Estimated by a model fitted to DFT

## cubic VH2(110)/hexagonal Nb3S4(10-10)
surrogate r2SCAN+rVV10 results
work of separation: 1.8 J/m²

## P-3m1 Ti2O(01-11) on P6/mmm LaCu2(10-11)
surrogate r2SCAN+rVV10 results
work of separation: 2.37 J/m²

## RuAl(110)/Ta2O5(100)
surrogate r2SCAN+rVV10 results
remark: this method failed a lab check: a work of adhesion's change between two substrates
work of separation: 1.5 J/m²

## cubic Ti2C(100)/fcc Pd(110)
surrogate r2SCAN+rVV10 results
work of separation: 3.99 J/m²

## Ag(001)/NbN(001)
surrogate r2SCAN+rVV10 results
remark: this method has passed no lab check, and failed one on pairs that react
work of separation: 1.54 J/m²

## orthorhombic NiGe(101)/tetragonal ZnF2(110)
surrogate r2SCAN+rVV10 results
remark: this method failed a lab check: work of separation
work of separation: 0.55 J/m²

## C15 YRh2(111)/cubic LaRh2(111)
surrogate r2SCAN+rVV10 results
work of separation: 4.11 J/m²

## Pm-3m LaMg(110) on P41212 SiO2(100)
surrogate r2SCAN+rVV10 results
remark: this method failed a lab check: work of separation
work of separation: 3.09 J/m²

## fluorite CaF2(111)/rock-salt NaH(100)
surrogate r2SCAN+rVV10 results
work of separation: 0.43 J/m²

## Fd-3m SrPd2(110) on Pnnm RuSb2(110)
surrogate r2SCAN+rVV10 results
remark: this method failed a lab check: work of separation
work of separation: 2.15 J/m²

## orthorhombic YGe3(001)/trigonal SrZn2P2(0001)
surrogate r2SCAN+rVV10 results
remark: this method failed a lab check: work of separation
work of separation: 1.17 J/m²

## cubic MgPd(110)/C15 YPt2(110)
surrogate r2SCAN+rVV10 results
work of separation: 2.52 J/m²

## P4/mmm TiAl(101) on R-3m Bi4Se3(0001)
surrogate r2SCAN+rVV10 results
work of separation: 1.88 J/m²

## C15 HfMo2(110)/hexagonal Cr2AlC(0001)
surrogate r2SCAN+rVV10 results
work of separation: 4.95 J/m²

## fcc Pt(111)/rhombohedral CdCl2(0001)
surrogate r2SCAN+rVV10 results
remark: this method failed a lab check: work of separation
work of separation: 0.46 J/m²

## pyrochlore Bi2Ir2O7(110)/tetragonal AlInAs2(100) [zincblende (110)]
surrogate r2SCAN+rVV10 results
remark: this method failed a lab check: work of separation
work of separation: 1.85 J/m²